Output of a DFT surrogate for known or invented materials (not calculations).

ML-r2SCAN+rVV10 predicts that La5GaZr5 (C2/m) has a r.m.s. Fermi speed of 2.5 ×10⁵ m/s.
ML-r2SCAN+rVV10 gives amorphous In0.21As0.37Te0.42 (remark: a learned potential made the glass) an average atomic coordination of 3.
ML-DFT (r2SCAN) gives Sr3As2O8 (C2) an effective mass of the hole polaron of 16 m_0.
ML-r2SCAN+rVV10 gives Ga5SbTe2 (I-42m) a vibrational free energy at 100 K of 19 meV/atom.
ML-DFT (r2SCAN) gives Sc3Al3In4Ag2Bi4 (Pmm2) an interband contribution to ε_2 at 1.25 eV of 44.
ML-DFT (r2SCAN) predicts that Sc2CoSn6Rh (P3) has an optical dielectric constant (real part, 633 nm) of 1.
ML-r2SCAN, against HSE06's band edges predicts that Bi on Hf's site in Ba2HfO4 (P42/ncm) has a deepest defect level measured from the nearest band edge of 2.1 eV.
ML-r2SCAN+U gives LiNi3Ti7PO16 (P1) an energy by which FM order is favored over the best competing order of -6 meV per magnetic atom.
ML-DFT (r2SCAN) predicts that BeMn4Fe10Ge5 (R-3m) has a density of states at the Fermi energy of 0.58 per eV per atom.
ML-DFT (r2SCAN) predicts that TaZr5Be2 (P-4m2) has an interband contribution to ε_2 at 2 eV of 20.
ML-r2SCAN+rVV10 predicts that the (110) surface of BeZn2TeS2 (Cmc21) has a predicted surface gap of 2.8 eV.
ML-r2SCAN+rVV10 with HSE06 band edges gives tetragonal AlGaAs2(112) [zincblende (110)] with an α-Ti3AlC2(0001) overlayer (remark: this method failed a lab check) a φ_Bp of 1.1 eV.